Estimated by a model fitted to DFT

formula; system; functional; result
monoclinic HfO2; nearest-neighbor pair of niobium at a hafnium site and substitutional indium on the hafnium sublattice; ML-estimated HSE06; binding energy, neutral complex from neutral partners 3.52 eV
ZrO2; Fe(i)^+2, monoclinic; ML-estimated r2SCAN; migration energy 3.3 eV